A fitted model's guesses (not calculations):

Task: estimate the ML-r²SCAN+rVV10 result for La5SbS4 [Immm].
Answer: Drude plasma frequency 4.24 eV

Task: estimate the ML-r²SCAN result for tetragonal Sr<sub>2</sub>MnPd<sub>4</sub>Si<sub>3</sub> [P-4m2].
Answer: Drude plasma frequency 3.37 eV

Q: What does ML-r²SCAN give for orthorhombic Hf<sub>2</sub>Ga<sub>3</sub>Al<sub>3</sub> [Pmmm]?
A: The Drude plasma frequency is 6.76 eV.

Task: estimate the ML-r²SCAN result for orthorhombic Hf<sub>2</sub>LaIr [Fmmm].
Answer: Drude plasma frequency 3.08 eV

Q: What does ML-r²SCAN give for trigonal LaScZn<sub>2</sub>In<sub>2</sub> [P3m1]?
A: The Drude plasma frequency is 2.17 eV.

Task: estimate the ML-r²SCAN result for Ti4NiSi4 [Pnma].
Answer: Drude plasma frequency 1.90 eV

Q: What does ML-r²SCAN give for orthorhombic InGa<sub>2</sub>Ge<sub>3</sub> [Ama2]?
A: The Drude plasma frequency is 3.91 eV.

Q: What does ML-r²SCAN give for tetragonal La<sub>2</sub>PdAuAl<sub>6</sub> [P4mm]?
A: The Drude plasma frequency is 4.29 eV.

Task: estimate the ML-r²SCAN result for orthorhombic Ag<sub>4</sub>Al<sub>3</sub> [Immm].
Answer: Drude plasma frequency 6.85 eV

Task: estimate the ML-r²SCAN result for cubic LiCuAl<sub>2</sub> [F-43m].
Answer: Drude plasma frequency 4.79 eV

Task: estimate the ML-r²SCAN result for tetragonal Zr<sub>5</sub>Ga<sub>15</sub>Cu<sub>4</sub>Au<sub>6</sub> [P4mm].
Answer: Drude plasma frequency 3.47 eV

Q: What does ML-r²SCAN give for rhombohedral Si<sub>2</sub>ZrFe<sub>9</sub> [R-3m]?
A: The Drude plasma frequency is 3.22 eV.